Machine-learned estimates follow: all values approximate what the named method would give, and none is a calculation or measurement. Some random noise has been added.

Note that the estimated HSE binding energy (positive if they attract) (between neutral defects) for B on Ge's site next to Br on Ge's site in diamond-cubic Ge (Fd-3m) is 1.07 eV.
Within the estimated HSE approximation, the pair binding energy (positive = bound) for neutral pair from neutral constituents for a Li interstitial complexed with a Ru interstitial in α-germanium takes the value 0.8 eV.
System: an O–B defect pair (O_i–B_i) in zincblende Si0.5Ge0.5 (ordered mixed crystal); functional: estimated HSE; binding energy (positive if they attract) (between neutral defects): 1.9 eV.
For a system consisting of interstitial aluminum at an interface site in the YIn/Ge(110) stack (remark: an idealized interface), the estimated r²SCAN interfacial dopant segregation energy is -2.7 eV.
Based on estimated r²SCAN, the interface segregation energy (referenced to the dopant inside the semiconductor, negative if the best interface site attracts it) for the C_Si substitutional defect at the Sr/Si(001) interface (remark: an idealized interface) is estimated at -0.8 eV.
